1L-WSi$_{2}$N$_{4}$ on an IrO$_{2}$(110) electrode was studied in ML-r2SCAN+rVV10, where its unrelaxed work of separation equals 0.55 J/m².